Estimated by a model fitted to DFT

Task: estimate the surrogate HSE result for hafnium substituting for silicon complexed with a potassium interstitial in beta-Si3N4.
Answer: binding energy (positive if they attract) (Hf_Si(-1) + K_i(+1) → Hf_Si–K_i(0)) 1.02 eV

Task: estimate the surrogate HSE result for As on Ti's site next to Cl on O's site in anatase TiO2 (I41/amd).
Answer: binding energy (positive if they attract) (As_Ti(+1) + Cl_O(+3) → As_Ti–Cl_O(+4)) 0.12 eV

Task: estimate the ML-HSE result for Fe on Al's site next to Y on Al's site in α-Al2O3 (R-3c).
Answer: binding energy (positive if they attract) (Fermi level at the conduction band's bottom) 0.42 eV

Q: What does ML-HSE give for germanium substituting for silicon complexed with a silicon interstitial in 3C-SiC (#216)?
A: The binding energy (positive if they attract) (Ge_Si(0) + Si_i(0) → Ge_Si–Si_i(0)) is -0.16 eV.

Task: estimate the ML-predicted HSE result for gold at a substitutional site complexed with a lithium interstitial in Ge.
Answer: binding energy (positive if they attract) (Au_Ge(-2) + Li_i(+1) → Au_Ge–Li_i(-1)) 0.81 eV

Task: estimate the ML-estimated HSE result for an iron interstitial complexed with an oxygen interstitial in Si.
Answer: binding energy (positive if they attract) (Fe_i(0) + O_i(0) → Fe_i–O_i(0)) 0.43 eV

Task: estimate the surrogate HSE result for copper substituting for germanium complexed with hafnium substituting for germanium in α-quartz GeO2.
Answer: binding energy (positive if they attract) (Cu_Ge(-3) + Hf_Ge(0) → Cu_Ge–Hf_Ge(-3)) 0.36 eV

Task: estimate the ML-predicted HSE result for carbon substituting for oxygen complexed with zinc substituting for yttrium in cubic Y2O3 (#206).
Answer: binding energy (positive if they attract) (C_O(-1) + Zn_Y(-1) → C_O–Zn_Y(-2)) 0.69 eV

Task: estimate the surrogate HSE result for Ag on Sn's site next to Sn on O's site in rutile SnO2 (P42/mnm).
Answer: binding energy (positive if they attract) (Fermi level at the valence band's top) 4.26 eV

Task: estimate the ML-estimated HSE result for manganese substituting for aluminum complexed with sulfur substituting for nitrogen in AlN.
Answer: binding energy (positive if they attract) (Mn_Al(-1) + S_N(0) → Mn_Al–S_N(-1)) 0.92 eV

Q: What does ML-predicted HSE give for nitrogen substituting for oxygen complexed with an oxygen interstitial in β-Ga2O3 (#12)?
A: The binding energy (positive if they attract) (N_O(+1) + O_i(+1) → N_O–O_i(+2)) is 1.64 eV.

Q: What does ML-predicted HSE give for nitrogen substituting for oxygen complexed with a lithium interstitial in bixbyite In2O3 (#206)?
A: The binding energy (positive if they attract) (N_O(+2) + Li_i(+1) → N_O–Li_i(+3)) is -0.54 eV.